# Values estimated by a neural network for possibly hypothetical materials (not first-principles results)

CrMoF₇ (space group P2₁, #4) by ML-r2SCAN+U and HSE06 -> high-frequency dielectric constant ε∞ 2.65
Li₃PTe₂S₂ (space group Pmn2₁, #31) by ML-HSE06 hybrid DFT -> high-frequency dielectric constant ε∞ 5.04
Tl₂CuTaSe₄ (space group P4̄2m, #111) by ML-HSE06 hybrid DFT -> high-frequency dielectric constant ε∞ 6.66
YSb(BO₃)₂ (space group R3̄, #148) by ML-r2SCAN meta-GGA -> ε_elec from r2SCAN 4.01
Mg2CdZn2Se5 (space group Imm2) by ML-HSE06 hybrid DFT -> high-frequency dielectric constant ε∞ 5.25
Ba₄SbAsO (space group P6̄2m, #189) by ML-r2SCAN and r2SCAN+rVV10 -> high-frequency dielectric constant ε∞ 7.67
LaAsO4 (space group I41/a) by ML-r2SCAN meta-GGA -> ε_elec from r2SCAN 3.75
Al₉O₃N₇ (space group R3m, #160) by ML-r2SCAN meta-GGA -> high-frequency dielectric constant ε∞ 3.80